Values estimated by a neural network for materials that may not exist

ML-r²SCAN gives Pt5GaSn in P6mm a second-order elastic constant C44 of 67 GPa.